{"compound": "KNaNdNbO5", "space_group": "P4/nmm", "method": "ML-r2SCAN shifted to the HSE06 gap", "direct absorption edge (α = 1 μm⁻¹) [eV]": 5.6}